formula, space group, case, theory, mean of the two principal surface stresses (tension positive) [N/m]
AcSb3O9, #63, (100) facet, ML-r2SCAN, 0.30
Ru2SO6, #136, (100) facet, ML-r2SCAN, 0.43
Ni2CuB2 (nickel copper boride), #164, (10-12) facet, ML-r2SCAN, 3.01
intermetallic Sc3Zn2In3, #189, (10-11) facet, ML-r2SCAN, 0.94
intermetallic YPt2Al2, #139, (112) facet, ML-r2SCAN, 1.19
Zr2Ga2Cu9S13 (zirconium gallium copper sulfide), #164, (10-12) facet, ML-r2SCAN+rVV10, 0.22
SrMnOSe, #11, (100) facet, ML-r2SCAN, 0.01
intermetallic CuNiK4, #11, (001) facet, ML-r2SCAN, 0.12
Sc7Cu4Sn2Ge4, Cmmm, (132) surface, ML-r2SCAN, 1.23
intermetallic MgCr6Sn, #139, (116) facet, ML-r2SCAN, 0.74
zinc fluoride, #225, (331) facet, ML-r2SCAN+U, 1.43
CdBeTe2 (cadmium beryllium telluride), #33, (100) facet, ML-r2SCAN, 0.20
monocalcium aluminate, #141, (110) facet, ML-r2SCAN+U, 1.22
Ti2O(PO4)2, #44, (010) facet, ML-r2SCAN, 0.99
intermetallic Y3Mg3Pt2La, #189, (10-11) facet, ML-r2SCAN, 0.58
platinum disulfide, #12, (001) facet, ML-r2SCAN, 0.27